Estimates, from a fitted model

For each compound: ML-estimated highest phonon frequency [cm⁻¹]; ML-estimated Debye temperature [K]; ML-estimated enthalpy of formation from the elements [eV per atom]
La2Ti1.68Ce0.32O7 | 770 460 -3.6
CaIr0.84Hg0.16O3 | 680 380 -1.9
Li2NaMn(HfN)6 | 620 390 -1.4
Ce3HfBi5 | 170 160 -0.9
ScH11Cl2Se6 | 2500 180 -0.45
La3Lu2As5O20 | 870 410 -2.7
SmNO4 | 1300 360 -1.8
Cs3Ni2Cl9 | 350 150 -1.5
Hf0.2Zr0.8SiO4 | 1000 680 -3.5
Ba8Re2Mo3O24 | 960 280 -2.6
Y3P | 270 290 -0.9
Mg6W3N10 | 940 450 -0.9
CrF6 | 850 230 -2.0
CaCd2WO6 | 790 370 -2.2
Co3Nb6Se4O26 | 950 390 -2.0
RbAuGe2 | 300 160 -0.18